Estimates, from a fitted model

Columns: ML-estimated band gap [eV]; ML-estimated incompressibility [gigapascals]; ML-estimated enthalpy of formation ΔH_f [eV/at.]; ML-estimated fusion temperature [K]; ML-estimated thermal conductivity [W/(m K)]
CsAg₂Bi₃Te₄S₂ | 0.39 32 -0.37 936 0.307
K₂Sm₂Sb₂Se₉ | 1.4 28 -1.13 1045 0.78
BeSn₀.₃Ge₀.₇Sb₂ | 0.53 61 -0.01 959 9.0
SrBaAs₂Ag₂ | 0.67 50 -0.85 1386 1.63
Cs₂Ge₃HgSe₈ [P2₁2₁2₁] | 2.1 17 -0.65 854 0.452
Ti1.71Sn0.29O3 | 0.49 170 -3.02 1789 2.32
CsDy₂TaCo₂O₉ | 2.0 130 -2.71 2000 1.98
K₂TlCl₅ | 3.2 15 -1.56 659 0.79
TbAgS₂ | 2.2 64 -1.53 1471 0.98
Tb(AgTe)3 | 0.60 44 -0.64 1217 0.423
ZnFe₂S₄ | 0.71 75 -0.69 1291 4.75
B2Mo0.97S0.03Pb6O12 | 2.9 43 -1.72 1060 0.88
Sr₀.₇₅Ba₀.₂₅Te | 3.3 36 -1.98 1922 2.91
Sb2Se2.21S0.79 | 1.2 29 -0.26 824 0.86
ZnP₁.₇As₀.₃O₆ | 6.0 74 -2.26 1096 3.04
Sn0.96Cu0.04O2 | 3.8 210 -1.96 2013 55
AgAl₀.₈Ga₀.₂Te₂ | 2.0 43 -0.41 1080 0.88
NdHCl₂ | 5.1 38 -2.07 1004 2.41
Mg₀.₈₈Mn₀.₁₂SiN₂ | 4.3 180 -1.37 2055 13.4
Cs19Cd7Ge4H19C4S19 | 3.0 16 -0.69 693 0.57
Ge₃Te₂.₃Se₀.₇ | 0.60 37 -0.22 867 1.12
CsCa₃YCr₃F₂₁ | 3.5 29 -3.48 1170 1.29
Cs2As3 | 0.9 14 -0.52 894 0.75
Ce₃Pd₂Se₈Br | 0.9 54 -1.37 1303 1.03
Cs₂Hg₃S₃.₂Se₀.₈ | 2.4 23 -0.72 990 0.362
Sn₂SeI₂ [Pnma] | 1.6 23 -0.44 739 0.50
BaCaCdSb₂ | 0.77 37 -0.94 1312 0.98
ordered Sn₀.₅Ge₀.₅S₂ | 3.1 19 -0.46 1000 2.55
Y₀.₀₁Sm₀.₉₉BSb₂O₈ | 3.5 120 -2.37 1588 4.08
Ba₀.₀₀₀₅Ca₀.₀₀₉₅ScCuO₂ | 3.9 150 -2.66 2035 6.0
RbZn2ScBr2O3 | 5.2 31 -2.26 1268 1.74
GeTe3Tl4 | 0.35 27 -0.26 783 0.472